The following values are all machine-learning estimates of the named functional's results, rather than calculations or measurements. Some random noise has been added.

ML-r2SCAN puts the segregation energy (negative when the best interface site is more stable than a site inside the semiconductor) for the Cl_i defect at the Hf5Ge3 (Mn5Si3 type)/Si(111) interface (remark: an idealized interface) at -4.89 eV.
Based on ML-r2SCAN, the interfacial segregation energy (energy at the preferred interface site, taking the semiconductor interior as zero) for interstitial Ag located at the SiGe(001)/V5Si3 (relaxed from COD 1539602) boundary (remark: an idealized interface) is estimated at -2.31 eV.
Estimated bulk-to-interface segregation energy for Hf at an interstitial site in the interfacial region of V5Si3 (relaxed from COD 1539602)/SiGe(001) (remark: an idealized interface) (ML-r2SCAN): about -3.3 eV.
[ML-r2SCAN] The bulk-to-interface segregation energy for N on the Ge sublattice at the interface that Ge(111) forms with Hf5Si3 (Mn5Si3 type) (remark: an idealized interface) is -4.6 eV.
ML-r2SCAN puts the interfacial segregation energy for Te on the Si sublattice at the junction of Os and Si(001) (remark: an idealized interface) at -2.7 eV.
Turning to CoSi2 on Ge(111) with one Mg atom in place of a host Ge atom at the interface (remark: an idealized interface), the ML-r2SCAN bulk-to-interface segregation energy amounts to -0.9 eV.
With ML-r2SCAN, the interfacial segregation energy (energy at the preferred interface site, taking the semiconductor interior as zero) for an extra Nb atom between lattice sites at the interface of Mo8P5 (relaxed from COD 1527600) on Si(111) (remark: an idealized interface) is -2.5 eV.
At the ML-r2SCAN level, the dopant segregation energy for an extra C atom between lattice sites located at the Si(110)/HfGe boundary (remark: an idealized interface) is about -2.5 eV.
Based on ML-r2SCAN, the segregation energy (dopant energy at the best interface site minus that inside the semiconductor) for the C-on-Si substitution at the interface of Hf on Si(110) (remark: an idealized interface) is estimated at -0.7 eV.
